ML-r²SCAN predicts that RhAgP2O7 (C2, monoclinic) (temp. 300 K) has a phonon thermal conductivity of the isotopically pure crystal of 2.14 W m⁻¹ K⁻¹. ML-r2SCAN+U gives BeCoAs6PdRu2O22 (P-1, triclinic) (temp. 300 K) a phonon thermal conductivity of the isotopically pure crystal of 5.1 W m⁻¹ K⁻¹. ML-r²SCAN gives LiInF4 (P2/c) (at 300 K) a phonon thermal conductivity of the isotopically pure crystal of 3.17 W m⁻¹ K⁻¹. ML-r²SCAN gives SnZr3O8 (I-42m, tetragonal) (temp. 300 K) a phonon thermal conductivity of the isotopically pure crystal of 2.68 W m⁻¹ K⁻¹. ML-r²SCAN gives ZrCa2O4 (P4_122, tetragonal) a κ_L (avg., isotopically pure, 300 K, r2SCAN-BTE) of 9.0 W m⁻¹ K⁻¹. ML-r²SCAN gives TiLaO2N (P2_1, monoclinic) (temp. 300 K) a phonon thermal conductivity of the isotopically pure crystal of 3.9 W m⁻¹ K⁻¹. ML-r2SCAN+U predicts that V4TaO10 (R-3c, rhombohedral) (temp. 300 K) has a phonon thermal conductivity of the isotopically pure crystal of 6.5 W m⁻¹ K⁻¹. ML-r²SCAN predicts that FeCu2O4 (Aea2, orthorhombic) (temp. 300 K) has a phonon thermal conductivity of the isotopically pure crystal of 10.6 W m⁻¹ K⁻¹. ML-r2SCAN+U predicts that Fe7Mo3O18 (P-1) (at 300 K) has a phonon thermal conductivity of the isotopically pure crystal of 2.87 W m⁻¹ K⁻¹. ML-r2SCAN+U gives FeCdF5 (P-1, triclinic) (temp. 300 K) a phonon thermal conductivity of the isotopically pure crystal of 1.60 W m⁻¹ K⁻¹. ML-r²SCAN gives Ti3Y4O12 (P-1, triclinic) (temp. 300 K) a phonon thermal conductivity of the isotopically pure crystal of 4.7 W m⁻¹ K⁻¹. ML-r2SCAN+rVV10 gives MnCs2Se2 (Ibam, orthorhombic) (temp. 300 K) a phonon thermal conductivity of the isotopically pure crystal of 0.84 W m⁻¹ K⁻¹. ML-r²SCAN predicts that SrBe4O5 (Pm) (at 300 K) has a phonon thermal conductivity of the isotopically pure crystal of 8.1 W m⁻¹ K⁻¹. ML-r2SCAN+rVV10 predicts that Mg7CaLi8P8 (F-43m, cubic) has a κ_L (avg., isotopically pure, 300 K, r2SCAN-BTE) of 5.0 W m⁻¹ K⁻¹. ML-r²SCAN gives ordered Tl2SbTe0.5Se3.5Au3 (P4mm, tetragonal) (temperature: 300) a κ_L (avg., isotopically pure, 300 K, r2SCAN-BTE) of 0.304 W m⁻¹ K⁻¹. ML-r2SCAN+rVV10 gives BiAg2Tl3Br2Cl8 (P2_1, monoclinic) (temp. 300 K) a phonon thermal conductivity of the isotopically pure crystal of 0.266 W m⁻¹ K⁻¹. ML-r²SCAN gives Cu2BaS2 (P6_3cm, hexagonal) (temperature: 300) a κ_L (avg., isotopically pure, 300 K, r2SCAN-BTE) of 1.06 W m⁻¹ K⁻¹. ML-r²SCAN gives Ni3CuGa3PO12 (P2/c, monoclinic) (temp. 300 K) a phonon thermal conductivity of the isotopically pure crystal of 7.5 W m⁻¹ K⁻¹. ML-r²SCAN predicts that Sn2Ga2O5 (Cmmm, orthorhombic) (temperature: 300) has a κ_L (avg., isotopically pure, 300 K, r2SCAN-BTE) of 4.4 W m⁻¹ K⁻¹. ML-r²SCAN gives BeHgTe2 (I-42d, tetragonal) a κ_L (avg., isotopically pure, 300 K, r2SCAN-BTE) of 1.70 W m⁻¹ K⁻¹. ML-r²SCAN predicts that YGe3N5 (P2_1/c, monoclinic) (temp. 300 K) has a phonon thermal conductivity of the isotopically pure crystal of 2.81 W m⁻¹ K⁻¹. ML-r²SCAN gives Bi2Ac3P (P2_1/c, monoclinic) a κ_L (avg., isotopically pure, 300 K, r2SCAN-BTE) of 2.19 W m⁻¹ K⁻¹. ML-r²SCAN gives SbO2 (C2/c) (at 300 K) a phonon thermal conductivity of the isotopically pure crystal of 9.9 W m⁻¹ K⁻¹. ML-r2SCAN+rVV10 predicts that Sc2SnSe4 (Fd-3m, cubic) has a κ_L (avg., isotopically pure, 300 K, r2SCAN-BTE) of 1.84 W m⁻¹ K⁻¹. ML-r²SCAN predicts that Ga2Se3O12 (R-3, rhombohedral) (temp. 300 K) has a phonon thermal conductivity of the isotopically pure crystal of 1.54 W m⁻¹ K⁻¹. ML-r²SCAN predicts that HfBa6S8 (Fm-3m, cubic) (temp. 300 K) has a phonon thermal conductivity of the isotopically pure crystal of 2.37 W m⁻¹ K⁻¹. ML-r2SCAN+U gives Na2Mn3ZnPdO10 (P21/c) (at 300 K) a phonon thermal conductivity of the isotopically pure crystal of 10.1 W m⁻¹ K⁻¹. ML-r2SCAN+rVV10 predicts that KZrZnSbTe7 (Pnma) (at 300 K) has a phonon thermal conductivity of the isotopically pure crystal of 0.56 W m⁻¹ K⁻¹. ML-r2SCAN+rVV10 predicts that Zn2LiBS4 (Pmc2_1, orthorhombic) has a κ_L (avg., isotopically pure, 300 K, r2SCAN-BTE) of 11.2 W m⁻¹ K⁻¹. ML-r2SCAN+rVV10 predicts that AuKH3 (Cmmm, orthorhombic) (temperature: 300) has a κ_L (avg., isotopically pure, 300 K, r2SCAN-BTE) of 1.98 W m⁻¹ K⁻¹. ML-r²SCAN gives W4CuVY2O16 (P-1, triclinic) (temp. 300 K) a phonon thermal conductivity of the isotopically pure crystal of 2.48 W m⁻¹ K⁻¹. ML-r²SCAN gives AlIn2P3 (Cmc2_1, orthorhombic) (temp. 300 K) a phonon thermal conductivity of the isotopically pure crystal of 29.2 W m⁻¹ K⁻¹.